Surrogate-model predictions

Formula, Theory, Remark, Result
P6/mmm BaAg5(10-10) on Pnma Ni2Si(001), estimated r²SCAN+rVV10, -, work of separation per unit area 2.2 J/m2
La(111) on a LaAlO3(10−14) (rhombohedral perovskite type) substrate, estimated r²SCAN+rVV10, this method failed a lab check: a work of adhesion's change between two substrates, interface separation energy 2 J/m2
Hf2Si(101)/Ta2Te3(20-1) interface, estimated r²SCAN+rVV10, -, work of separation per unit area 1.4 J/m2
In(110)/NbTe2(20-1) interface, estimated r²SCAN+rVV10, -, work of separation per unit area 0.6 J/m2
Pnma Pt2Ge3(201) on Pmn21 AgCd2GaS4(100), estimated r²SCAN+rVV10, this method failed a lab check: work of separation, work of separation per unit area 1 J/m2
WC(10-10)/ZrTe2(0001) interface, estimated r²SCAN+rVV10, -, work of separation per unit area 0.5 J/m2
Pm-3m ScPd3(110) on P-4m2 HgCdTe2(100) [zincblende (110)], estimated r²SCAN+rVV10, this method failed a lab check: work of separation, work of separation per unit area 1.8 J/m2
HfC(100)/KAlF4(001) interface, estimated r²SCAN+rVV10, this method failed a lab check: work of separation, work of separation per unit area 0.2 J/m2
CuAu(101) on a B-terminated W2B(001) (CuAl2 type) substrate, estimated r²SCAN+rVV10, "this method has passed no lab check, and failed one on pairs that react", interface separation energy 3.1 J/m2
Cmcm TaB(010) on P21/c HfO2(10-1), estimated r²SCAN+rVV10, this method failed a lab check: work of separation, work of separation per unit area 2.9 J/m2
Cu(001) on a CoSi(001) (FeSi type) substrate, estimated r²SCAN+rVV10, "this method has passed no lab check, and failed one on pairs that react", interface separation energy 3.2 J/m2
Cmcm CrB(010) on I4/mmm TiGa3(112), estimated r²SCAN+rVV10, -, work of separation per unit area 4 J/m2
Ir(001) on a Ta3N5(110) (pseudobrookite type) substrate, estimated r²SCAN+rVV10, this method failed its lab check, interface separation energy 2.5 J/m2
SrMnO3(110)/BaSrTi2O6(100) [perovskite (110)] interface, estimated r²SCAN+rVV10, -, work of separation per unit area 2.2 J/m2
TaN(10-11) (P-6m2)/ZrTe(10-10) interface, estimated r²SCAN+rVV10, -, work of separation per unit area 2 J/m2
Ag(110)/NiFe2O4(100) [spinel (110)] interface, estimated r²SCAN+rVV10, this method failed a lab check: work of separation, work of separation per unit area 1.3 J/m2